formula	symmetry	method	electronic permittivity
CaYBiSe4	P2/m	ML-r²SCAN and r²SCAN+rVV10	7.56
PdGa2Se4	I-42d	ML-HSEsol	7.87